Neural-network predictions for materials that may not exist:

Calculations on MgGa2Te4 in P-42m with ML-r2SCAN+rVV10 yield an electron eff. mass (ab plane) of 0.205 m0.

Calculations on NaRuCl2F4 in P-42_1m with ML-r2SCAN+rVV10 yield an electron eff. mass (ab plane) of 16.7 m0.

With ML-DFT (r2SCAN), we obtain for InBSe2 in R-3m an electron eff. mass (ab plane) of 0.59 m0.

Calculations on Rb5AtBr4 in I4/mmm with ML-r2SCAN+rVV10 yield an electron eff. mass (ab plane) of 0.38 m0.

With ML-r2SCAN+rVV10, we obtain for Nb3TeF3Cl4 in P3m1 an electron eff. mass (ab plane) of 7.6 m0.

Calculations on CsZn2(BO3)Br2 in R32 with ML-DFT (r2SCAN) yield an electron eff. mass (ab plane) of 0.45 m0.

With ML-DFT (r2SCAN), we obtain for CsMnIO6 in P312 an electron eff. mass (ab plane) of 2.33 m0.

Calculations on CaIn2Te4 in I-4 with ML-r2SCAN+rVV10 yield an electron eff. mass (ab plane) of 0.40 m0.